# Estimates from a network trained on simulations for real and hypothetical materials

Calculations on Nd36W5YO72 (P-1) with ML-DFT (r2SCAN) (remark: 4f levels left out) yield an estimated bandgap energy of 0.00 eV.
Calculations on Zr13Sc2Zn4Pb4 (P-4m2) with ML-DFT (r2SCAN) yield an estimated bandgap energy of 0.00 eV.
Calculations on CuSc2Te4 (C2/m) with ML-r2SCAN+rVV10 yield an estimated bandgap energy of 0.00 eV.
Calculations on Sc8ZrN6 (P-1) with ML-r2SCAN+rVV10 yield an estimated bandgap energy of 0.00 eV.
Calculations on Bi(PtO3)Cl (P2_12_12_1) with ML-r2SCAN+rVV10 yield an estimated bandgap energy of 1.63 eV.
Calculations on Cu5Ga (Pnma) with ML-r2SCAN+rVV10 yield an estimated bandgap energy of 0.00 eV.
With ML-DFT (r2SCAN), we obtain for Al3ZnGe16 (R-3m) an estimated bandgap energy of 0.00 eV.
With ML-DFT (r2SCAN), we obtain for Hf4CoMg3 (P4/mmm) an estimated bandgap energy of 0.00 eV.